Estimates, from a fitted model

ML-estimated shear modulus [gigapascals]:
Cs3Bi2As3O12: 19.4
Cu<sub>2</sub>VAl (space group Fm-3m): 57
Al0.8Co6.32Mo0.0352W0.8448: 101
Rb<sub>3</sub>La<sub>2</sub>Rh<sub>3</sub>O<sub>9</sub>: 47.4
Mo<sub>3</sub>C<sub>2</sub>: 163
LiFe<sub>0.9</sub>Co<sub>0.1</sub>F<sub>4</sub>: 31.6
Ca<sub>0.3</sub>Pr<sub>0.49</sub>Sm<sub>0.21</sub>Co<sub>0.92</sub>Ni<sub>0.08</sub>O<sub>3</sub>: 86
Ca6O: 12.4
Si<sub>0.97</sub>C<sub>0.03</sub>: 65
ReF<sub>2</sub>: 36.1
Mg<sub>2</sub>Si<sub>0.79</sub>Sn<sub>0.2</sub>Sb<sub>0.004</sub>As<sub>0.006</sub>: 44.3
NaGaSi<sub>3</sub>O<sub>8</sub>: 32.1
Cu<sub>4</sub>Sb<sub>5.85</sub>Sn<sub>6.15</sub>: 25.6
Er<sub>2</sub>Zr<sub>2</sub>O<sub>7</sub>: 93
Rb<sub>3</sub>Au<sub>2</sub>F<sub>9</sub>: 9.8
Mn<sub>2</sub>PdMo<sub>2</sub>: 81
Os<sub>3</sub>Sn: 105
Cr<sub>2</sub>Co: 102
BaK<sub>0.25</sub>Na<sub>1.75</sub>V<sub>2</sub>CoO<sub>8</sub>: 33.8
SPdMo0.7Fe0.3: 45.7
K<sub>3</sub>Tl<sub>2</sub>Cd<sub>3</sub>F<sub>15</sub>: 17.4
Ti<sub>0.9</sub>Fe<sub>0.1</sub>C<sub>0.98</sub> (space group Fm-3m): 191
Rb3AlCl6: 7.4
Yb3NdAlGa3O12: 82